Estimates, from a fitted model

Students should remember that Pa₂SnI₁₄ has an ML-estimated enthalpy of formation of -0.68 eV/atom.